Estimates for ideal, clean interfaces

Task: estimate the ML-r2SCAN+rVV10 result for Pm-3n W(100) on P3221 SiO2(01-11) (remark: this method failed a lab check: work of separation).
Answer: work of separation W_sep 2.37 J m-2